Estimates, from a fitted model

F₂ datasheet
ML-estimated longitudinal acoustic velocity (typ.): 2.5 km/sec